Machine-learning estimates, not calculations

Formula & Symmetry & System & Functional & Remark & Result \\
\hline
hexagonal La2O3 & - & one Sr atom in place of a host La atom immediately neighbouring Ga at a site normally held by La & estimated HSE06 & - & neutral binding energy 0.39 eV \\
crystalline InGaZnO4, with Ga and Zn ordered in rows & - & N_i interstitial beside arsenic on the indium site & ML-estimated HSE06 & shallow levels aren't counted & +2/+1 level relative to the VBM 1.18 eV \\
bulk 2H-WS2 & - & Ge_int^-2 & surrogate r2SCAN & - & migration barrier 1.12 eV \\
cubic BAs & F-43m & one Si atom in place of a host B atom adjacent to the Hf_B substitutional defect & ML-predicted HSE06 & - & energy released by the reaction Hf_B(+1) + Si_B(+1) + e⁻ → Hf_B–Si_B(+1) -0.26 eV \\
zinc-blende AlAs & - & Cl on As moving with a neighbouring V_As, q = +3 & ML-r2SCAN & - & migration barrier 2.38 eV \\
wurtzite GaN & P63mc & Y on Ga's site next to Y on Ga's site & ML-estimated HSE06 & - & binding energy when E_F lies at the valence band's top -0.11 eV \\
β-Ga2O3 & C2/m & Nb at a site normally held by Ga immediately neighbouring an interstitial H atom & estimated HSE06 & shallow levels aren't counted & +2/+1 charge-state transition energy above the VBM 3.11 eV \\
α-Al2O3 & - & nearest-neighbor pair of a nitrogen atom at an interstitial site and gallium in place of one aluminum atom & ML-HSE06 & shallow levels aren't counted & charge transition level (-1/-3) below the conduction band minimum 0.39 eV \\
zinc-blende GaSb & - & Li_i interstitial beside substitutional Cl on the Sb sublattice & surrogate HSE06 & - & fixed-charge binding energy for Cl_Sb(+2) + Li_i(+1) → Cl_Sb–Li_i(+3) -0.33 eV \\
germanium & - & interstitial Bi with charge +2 & ML-r2SCAN & - & kinetic barrier to long-range diffusion 1.35 eV \\
monoclinic HfO2 & - & Ni interstitial beside interstitial N & surrogate HSE06 & shallow levels aren't counted & distance of the -2/-3 level below the conduction band 1.61 eV \\
bixbyite In2O3 & Ia-3 & Ga on In's site next to interstitial Ni & estimated HSE06 & - & binding energy associated with Ga_In(0) + Ni_i(+1) → Ga_In–Ni_i(+1) 0.35 eV \\
bulk 2H-WSe2 & - & complex of substitutional C on the W site and one Nb atom in place of a host W atom at nearest-neighbour separation & ML-predicted HSE06 & shallow levels aren't counted & -2/-3 level, VBM-referenced 1.45 eV \\
monoclinic ZrO2 & P21/c & Ca in place of one Zr atom paired with substitutional W on the Zr sublattice & ML-HSE06 & shallow levels aren't counted & location of ε(0/-1) above the valence band edge 3.4 eV \\
Y2O3 & - & Ge interstitial in charge state -2, bixbyite & ML-predicted HSE06 & - & migration barrier 1.37 eV \\
zincite (ZnO) & - & bromine in place of one oxygen atom next to a V_O vacancy & estimated HSE06 & shallow levels aren't counted & +3/+1 level relative to the VBM 1.17 eV \\
GaAs & - & -2 state of the O interstitial, zinc-blende & estimated r2SCAN & - & migration enthalpy 1.79 eV \\
beta-Si3N4 & P63/m & Fe on Si's site next to O on N's site & ML-estimated HSE06 & - & binding energy evaluated at mid-gap 1.5 eV \\
MgO & Fm-3m & C migration by the interstitial mechanism, rock-salt, charge +2 & surrogate HSE06 & - & activation energy for migration 1.87 eV \\
bulk 2H-MoS2 & - & nearest-neighbour pair of the Cu interstitial and Re occupying one Mo site & estimated HSE06 & - & complex binding energy, Re_Mo(+1) + Cu_i(+1) → Re_Mo–Cu_i(+2) -0.39 eV \\
C-type Sc2O3 & - & nearest-neighbour pair of the N_O substitutional defect and an extra Co atom between lattice sites & ML-predicted HSE06 & shallow levels aren't counted & ε(+7/+6) referenced to the valence band edge 0.26 eV \\
h-BN & P63/mmc & C-on-B substitution next to a single Ti atom replacing B & surrogate HSE06 & shallow levels aren't counted & transition level above valence band (0/-1) 4.66 eV \\
ZnTe & F-43m & vanadium migration by the interstitial mechanism, zinc-blende, charge +2 & ML-estimated r2SCAN meta-GGA & - & migration barrier 1.28 eV \\
rhombohedral LaAlO3 & - & 1NN complex of Ag at a site normally held by La with substitutional Na on the La site & ML-predicted HSE06 & shallow levels aren't counted & +1/0 thermodynamic level (from VBM) 0.08 eV \\
SiC & P63mc & migration of interstitial indium, 4H, charge +1 & surrogate r2SCAN & - & migration barrier 2.24 eV \\
quartz-type GeO2 & - & B_int^+3 & ML-predicted r2SCAN & - & migration barrier 0.8 eV \\
cassiterite (SnO2) & - & complex of Be on the Sn site and interstitial Li & surrogate HSE06 & - & binding energy (positive if they attract) (Be_Sn(-1) + Li_i(+1) → Be_Sn–Li_i(0)) 1.22 eV \\
silicon & - & Se_Si-Be_i pair & ML-HSE06 & shallow levels aren't counted & energy of the +2/+1 transition below the conduction band bottom 0.58 eV \\
sinoite (Si2N2O) & - & nearest-neighbor pair of an I atom occupying an O site and substitutional Hf on the Si sublattice & ML-HSE06 & - & binding energy (attraction positive) for Hf_Si(0) + I_O(+2) + h⁺ → Hf_Si–I_O(+3) 1.1 eV \\
litharge-type SnO & - & Fe(i) carrying total charge +1 & surrogate r2SCAN & - & migration barrier 0.51 eV \\
HfZrO4 & Pc & substitutional cadmium on the zirconium sublattice next to phosphorus replacing an oxygen atom, an ordered alloy & ML-predicted HSE06 & - & stabilization energy of the pair in Cd_Zr(-2) + P_O(+7) → Cd_Zr–P_O(+5) 3.6 eV \\
zinc-blende InP & - & Be on In's site next to Fe on In's site & ML-estimated HSE06 & - & binding energy (positive if they attract) (Be_In(-1) + Fe_In(0) → Be_In–Fe_In(-1)) 0.01 eV \\